Estimates only: a machine-learned model predicted what each named method would give, and no value below is a calculation or measurement. Some random noise has been added.

With the ML-predicted HSE06 functional, the association energy (isolated defects minus complex) for neutral pair from neutral constituents for sulfur at a substitutional site next to tungsten at a substitutional site (S(Si)–W(Si)) in silicon works out to 2.2 eV.
For the binding energy (positive if they attract) (between neutral defects) for Ag on La's site next to interstitial Zr in rhombohedral LaAlO3 (R-3c), the ML-predicted HSE06 value is 8.74 eV.
Density functional theory with ML-predicted HSE06 puts the total binding energy (fully separated minus clustered, neutral charge states throughout) for a vacancy with two Be and one C on neighbouring lattice sites in diamond cubic Si (Fd-3m) at about 3.4 eV.
Next is the Ni(111)/rutile-type SnO$_{2}$(100) junction incorporating C impurities at 9.1e14 cm⁻² (remark: not checked against measurements), where ML-predicted r2SCAN puts the relaxed work of separation (cost per unit area of detaching the film, with the impurity on the more favourable face) at 1.1 J m⁻².
